Estimates for ideal, clean interfaces

surrogate r²SCAN+rVV10 gives HfTe3(001) deposited on As2S3(010) (remark: this method failed a lab check: work of separation) a work of separation of 0.24 J/m². surrogate r²SCAN+rVV10 predicts that Ti(10-11) deposited on LaB6(111) has a work of separation of 3.9 J/m². surrogate r²SCAN+rVV10 predicts that In(101) deposited on ThSe2(101) (remark: this method failed a lab check: work of separation) has a work of separation of 0.51 J/m². surrogate r²SCAN+rVV10 gives Bi2TeO5(100) deposited on Cu2ZnSnSe4(001) a work of separation of 0.55 J/m². surrogate r²SCAN+rVV10 predicts that cubic HfO2(111) deposited on OsSb2(110) has a work of separation of 0.5 J/m². surrogate r²SCAN+rVV10 predicts that TbZn(100) deposited on ZrGe(110) has a work of separation of 2.63 J/m². surrogate r²SCAN+rVV10 gives Zr2Ni(211) deposited on PbTe(100) (remark: this method failed a lab check: work of separation) a work of separation of 2.24 J/m². surrogate r²SCAN+rVV10 predicts that P-6m2 MoC(10-10) on Pm-3m LaPb3(111) has a work of separation of 2.05 J/m². surrogate r²SCAN+rVV10 gives BaNbO3(111) deposited on BaZrO3(100) (remark: this method failed a lab check: work of separation) a work of separation of 1.73 J/m². surrogate r²SCAN+rVV10 gives Ti5Se4(110) deposited on Ag3AsS4(110) (remark: this method failed a lab check: work of separation) a work of separation of 1.02 J/m². surrogate r²SCAN+rVV10 gives Fm-3m Ag(100) on Pnma LaAsTe(100) (remark: this method failed a lab check: work of separation) a work of separation of 0.81 J/m². surrogate r²SCAN+rVV10 predicts that Sn(100) on Sb2O3(100) (valentinite structure) (remark: this method failed a lab check: a work of adhesion's change between two substrates) has a work of separation of 0.23 J/m². surrogate r²SCAN+rVV10 predicts that a La(001)/CaF2(111) (fluorite type) stack (remark: this method failed a lab check: a work of adhesion's change between two substrates) has a work of separation of 0.52 J/m². surrogate r²SCAN+rVV10 gives Ti2N(111) deposited on Cs2HgO2(110) (remark: this method failed a lab check: work of separation) a work of separation of 3.17 J/m². surrogate r²SCAN+rVV10 predicts that TiIr3(110) deposited on ScPdSb(100) (remark: this method failed a lab check: work of separation) has a work of separation of 3.33 J/m². surrogate r²SCAN+rVV10 predicts that TaO2(100) deposited on PtAl(100) has a work of separation of 1.59 J/m².